Estimated by a model fitted to DFT

Q: What does ML-estimated r2SCAN+rVV10 give for a bct In(110)/orthorhombic ZrPtGe(001) junction?
A: The work of separation W_sep is 2.28 J/m².

Task: estimate the ML-estimated r2SCAN+rVV10 result for a CaF2-type NiSi2(110)/cubic TiIr3(110) junction.
Answer: work of separation W_sep 4.85 J/m²

Task: estimate the ML-estimated r2SCAN+rVV10 result for a cubic FeNi3(111)/orthorhombic TiGe2(001) junction.
Answer: work of separation W_sep 3.86 J/m²

Q: What does ML-estimated r2SCAN+rVV10 give for Cmmm BiTi8O7(010) on P21/c Ca3WO6(10-1) (remark: this method failed a lab check: work of separation)?
A: The work of separation W_sep is 1.79 J/m².

Q: What does ML-estimated r2SCAN+rVV10 give for a B2 NdZn(111)/B32 LiGa(111) junction?
A: The work of separation W_sep is 1.6 J/m².

Q: What does ML-estimated r2SCAN+rVV10 give for a full-Heusler Co2MnSn(110)/tetragonal Mo2N(101) junction?
A: The work of separation W_sep is 4.38 J/m².

Q: What does ML-estimated r2SCAN+rVV10 give for a B35 CoSn(10-10)/tetragonal Mn2Au(001) junction?
A: The work of separation W_sep is 3.16 J/m².

Q: What does ML-estimated r2SCAN+rVV10 give for a cubic LaMg(110)/orthorhombic LaInO3(110) junction (remark: this method failed a lab check: work of separation)?
A: The work of separation W_sep is 2.62 J/m².

Q: What does ML-estimated r2SCAN+rVV10 give for Pnma PdSi(011) on P63/mmc Hf2S(0001)?
A: The work of separation W_sep is 4.13 J/m².

Task: estimate the ML-estimated r2SCAN+rVV10 result for a monoclinic Pd7Se2(10-1)/tetragonal SrMoO4(001) junction (remark: this method failed a lab check: work of separation).
Answer: work of separation W_sep 0.76 J/m²

Q: What does ML-estimated r2SCAN+rVV10 give for a CsCl-type YAg(100)/cubic LaTe(100) junction?
A: The work of separation W_sep is 1.27 J/m².

Q: What does ML-estimated r2SCAN+rVV10 give for a trigonal Ni2In3(0001)/L12 TmIn3(111) junction?
A: The work of separation W_sep is 1.61 J/m².

Q: What does ML-estimated r2SCAN+rVV10 give for a hexagonal BaAg5(0001)/NiAs-type RhTe(10-10) junction?
A: The work of separation W_sep is 1.16 J/m².

Q: What does ML-estimated r2SCAN+rVV10 give for C2/m Pt3Si(10-1) on I-4 Zr3Te(110)?
A: The work of separation W_sep is 5.23 J/m².

Q: What does ML-estimated r2SCAN+rVV10 give for a hexagonal Tm(10-10)/cubic LuRh2(111) junction?
A: The work of separation W_sep is 4 J/m².

Task: estimate the ML-estimated r2SCAN+rVV10 result for a delafossite PtCoO2(0001)/D03 Fe3Si(111) junction.
Answer: work of separation W_sep 5.67 J/m²

Task: estimate the ML-estimated r2SCAN+rVV10 result for I41/amd Sn(101) on P-31m Ta2N(11-2-1).
Answer: work of separation W_sep 2.39 J/m²

Task: estimate the ML-estimated r2SCAN+rVV10 result for a hexagonal LiPd(10-11)/rhombohedral Al2O3(0001) junction (remark: this method failed a lab check: work of separation).
Answer: work of separation W_sep 2.05 J/m²

Task: estimate the ML-estimated r2SCAN+rVV10 result for a rutile-type IrO2(100)/tetragonal AgAlS2(110) junction (remark: this method failed a lab check: work of separation).
Answer: work of separation W_sep 1.45 J/m²

Task: estimate the ML-estimated r2SCAN+rVV10 result for a monoclinic Ga4GeO8(20-1)/hexagonal MoSe2(0001) junction.
Answer: work of separation W_sep 0.32 J/m²

Q: What does ML-estimated r2SCAN+rVV10 give for F-43m InAs(100) on I-42d AgGaSe2(101)?
A: The work of separation W_sep is 0.83 J/m².

Q: What does ML-estimated r2SCAN+rVV10 give for P63/mmc Ru(0001) on P42/mnm TaO2(110)?
A: The work of separation W_sep is 2.24 J/m².

Q: What does ML-estimated r2SCAN+rVV10 give for a cubic NdSe(100)/hexagonal YGa2(10-11) junction?
A: The work of separation W_sep is 1.32 J/m².

Q: What does ML-estimated r2SCAN+rVV10 give for P63/mmc Co(10-11) on Pm-3m TmTl(111)?
A: The work of separation W_sep is 2.96 J/m².